Machine-learning estimates (not simulated directly):

Calculations on BaCa4Se5 [C2/m] with ML-DFT-r2SCAN yield a phonon free energy F_ph(200 K) of -2 meV/atom.

With ML-DFT-r2SCAN, we obtain for CaYBe2Si2SN5 [No. 14] a phonon free energy F_ph(298 K) of 73 meV/atom.

With ML-DFT-r2SCAN, we obtain for LiAuTa2Se4 [No. 164] an interband imaginary permittivity ε″ at 3 eV of 8.

With ML-r²SCAN+rVV10, we obtain for La2Au [No. 139] a ν of 0.32.